Estimated by a model fitted to DFT

Interstitial N adjacent to a single Se atom replacing O in monoclinic ZrO2 [P21/c] was studied in ML-estimated HSE06 (remark: shallow levels aren't counted), where its ε(-1/-2) referenced to the valence band edge equals 3.66 eV. N on C's site next to Re on Si's site in 4H-SiC was studied in ML-predicted HSE06 (remark: shallow levels aren't counted), where its ε(+2/+1) above the valence band maximum equals 1.09 eV. A complex of Nb on the Hf site and a C interstitial in monoclinic HfO2 was studied in surrogate HSE06 (remark: shallow levels aren't counted), where its ε(+5/+3) − E_V equals 2.54 eV. Within ML-predicted HSE06, Ti replacing an Al atom beside a Sn atom occupying an Al site in α-Al2O3 (remark: shallow levels aren't counted) is found to have a +2/+1 thermodynamic level (from VBM) of 3.58 eV.